ML-r²SCAN predicts that N8NiCu3 in R3 has a mean atomic volume of 11 Å3/atom.